Estimated by a model fitted to DFT

formula  functional  remark  W_sep [J m⁻²]
Im-3m Ta(110) on Pnma Sb2Se3(100)  ML-estimated r2SCAN+rVV10  this method failed a lab check: work of separation  2.8